Rough figures, taken from calculations and perturbed at random

approximate HSE06 hybrid DFT gives a Mg–Be defect pair (Mg_Si–Be_Si) in 4H-silicon carbide in P6_3mc an ε(0/−) − E_v of 0.74 eV. approximate HSE06 hybrid DFT gives a Ga–Al defect pair (Ga_Hf–Al_Hf) in HZO (HfZrO4) in Pc (chemically ordered alloy) (remark: the host may rearrange around Al_Hf–Ga_Hf(0)) a binding energy of the complex (neutral pair from neutral constituents, positive = bound) of 1.49 eV. approximate HSE06 hybrid DFT predicts that a phosphorus–indium divacancy (v_P–v_In) in cubic indium(III) phosphide in F-43m (remark: v_In can rearrange into a lower defect) has a binding energy of the complex (E_F at the CBM, positive = bound) of 1.21 eV. approximate r2SCAN meta-GGA gives Pt hopping between interstitial positions in rutile germanium oxide in P4_2/mnm (+2 charge state) a barrier to migration in the [0 0 1] direction of 1.36 eV. approximate HSE06 hybrid DFT gives a Ca–Ca defect pair (Ca_Al–Ca_Al) in 2H-aluminum nitride a binding energy of the complex (E_F at midgap, positive = bound) of -0.64 eV. approximate HSE06 hybrid DFT gives a vacancy of Se next to a vacancy of Zn in zinc-blende ZnSe in F-43m (remark: the host may rearrange around v_Se–v_Zn(+2)) a binding energy of the complex (v_Se^{2+} + v_Zn^{0} → (v_Se-v_Zn)^{2+}, positive = bound) of 1.03 eV. approximate r2SCAN meta-GGA gives Cl migration by the interstitial mechanism in Sc2O3 in Ia-3 (bixbyite, charge -1) (remark: In r2SCAN a form with the displaced host atom further from the guest, or the host further rearranged, lies up to 0.6 eV below the lowest compact form) a three-dimensional migration energy of 1.81 eV. approximate HSE06 hybrid DFT gives Sn on C's site next to a vacancy of C in C in Fd-3m an ε(0/−) − E_v of 2.05 eV. approximate HSE06 hybrid DFT predicts that a Zr–Ca defect pair (Zr_Y–Ca_Y) in cubic yttrium(III) oxide has an ε(−/2−) − E_v of 5.61 eV. approximate HSE06 hybrid DFT predicts that a vacancy–C defect pair (v_Si–C_Si) in beta-silicon nitride (remark: C_Si–v_Si(+1) can rearrange into a lower defect; the host may rearrange around C_Si–v_Si(+1); C_Si–v_Si can rearrange into a lower defect; v_Si can rearrange into a lower defect) has a binding energy of the complex (C_Si^{+} + v_Si^{0} → (C_Si-v_Si)^{+}, positive = bound) of 2.99 eV. approximate HSE06 hybrid DFT predicts that an interstitial H atom (H_i) in rhombohedral lanthanum aluminum oxide in R-3c has an ε(+/−) − E_v of 4.58 eV. approximate r2SCAN meta-GGA predicts that N hopping between interstitial positions in diamond-cubic silicon in Fd-3m (-1 charge state) has a three-dimensional migration energy of 0.47 eV. approximate HSE06 hybrid DFT predicts that a H–In defect pair (H_i–In_Sn) in tetragonal rutile stannic oxide has a binding energy of the complex (E_F at midgap, positive = bound) of 0.38 eV. approximate HSE06 hybrid DFT gives Na on Cu's site next to a vacancy of Cu in Cu2O in Pn-3m a binding energy of the complex (E_F at midgap, positive = bound) of 0.88 eV. approximate HSE06 hybrid DFT predicts that Al on Si's site next to interstitial Cu in α-quartz SiO2 in P3221 has a binding energy of the complex (Al_Si^{-} + Cu_i^{2+} → (Al_Si-Cu_i)^{+}, positive = bound) of 2.58 eV. approximate HSE06 hybrid DFT gives S on N's site next to Sc on Ga's site in wurtzite GaN in P63mc a binding energy of the complex (E_F at the CBM, positive = bound) of 0.34 eV. approximate HSE06 hybrid DFT gives Mg on B's site next to Mg on B's site in h-BN in P63/mmc (remark: Mg_B–Mg_B can rearrange into a lower defect) a binding energy of the complex (Mg_B^{-} + Mg_B^{-} → (Mg_B-Mg_B)^{2-}, positive = bound) of 0.72 eV. approximate HSE06 hybrid DFT gives a H–F defect pair (H_i–F_O) in β-gallia a binding energy of the complex (F_O^{+} + H_i^{+} + 2 e⁻ → (F_O-H_i)^{0}, positive = bound) of 0.31 eV. approximate HSE06 hybrid DFT predicts that a H–Y defect pair (H_i–Y_Zr) in zirconium orthosilicate (ZrSiO4) in I4_1/amd has a binding energy of the complex (Fermi level at the host's own trapped electron's level, positive = bound) of -0.41 eV. approximate HSE06 hybrid DFT predicts that a H–S defect pair (H_i–S_P) in zinc-blende gallium(III) phosphide in F-43m has a binding energy of the complex (S_P^{+} + H_i^{+} → (S_P-H_i)^{2+}, positive = bound) of -0.32 eV. approximate HSE06 hybrid DFT gives vacancy-assisted diffusion of substitutional C on O sites in tetragonal strontium titanium oxide in I4/mcm (neutral) a three-dimensional migration energy of 2.06 eV. approximate HSE06 hybrid DFT gives Ni hopping between interstitial positions in hexagonal lanthanum(III) oxide in P-3m1 (+2 charge state, unpaired electrons: 2) (remark: The lowest form's or the saddle's largest moves, in the smaller cell and then in HSE06, add up to over 0.8 Å, so HSE06's value is less sure) a migration barrier in the (0 0 1) plane of 1.13 eV. approximate HSE06 hybrid DFT predicts that a F–Sb defect pair (F_i–Sb_Ge) in germanium-I has a binding energy of the complex (E_F at midgap, positive = bound) of 0.8 eV. approximate HSE06 hybrid DFT predicts that a Te–C defect pair (Te_As–C_As) in CuAu-I ordered InGaAs2 in P-4m2 (chemically ordered alloy) has a binding energy of the complex (neutral pair from neutral constituents, positive = bound) of 0.55 eV.